Surrogate-model predictions

Compound & Theory & Remark & Separation work [J/m2] \\
\hline
TiSb$_{2}$(101) grown on CaCN$_{2}$(01-12) & ML-r2SCAN+rVV10 & this method failed a lab check: work of separation & 0.86 \\
Ti$_{5}$Si$_{3}$(10-10) grown on BaBiO$_{3}$(010) & ML-r2SCAN+rVV10 & this method failed a lab check: work of separation & 4.3 \\